compound & space group & system & method & result \\
\hline
BaHfLi2S4 & #121 & - & ML-r2SCAN+rVV10 & hole effective mass mh* 1.1 m0 \\
Ba3Na3S5SiSr & #15 & - & ML-r2SCAN meta-GGA & hole effective mass mh* 3.1 m0 \\
IMoSe & #216 & temperature: 300 & ML-r2SCAN+rVV10 & isotope-pure κph at T = 300 K, averaged over directions (BTE, r2SCAN) 5 W m-1 K-1 \\
As2CuSe & #166 & - & ML-r2SCAN, quasi-harmonic to first order & r2SCAN-calculated average linear thermal expansivity at T = 300 K 17 ×10⁻⁶ K⁻¹ \\